Surrogate-model predictions

ML-r2SCAN+rVV10 predicts that a Tl (0001) coating on B-ended aluminium diboride-type MgB2 (0001) (remark: this method has passed no lab check, and failed one on pairs that react) has an ideal work of separation (W_sep) of 1.94 J/m2.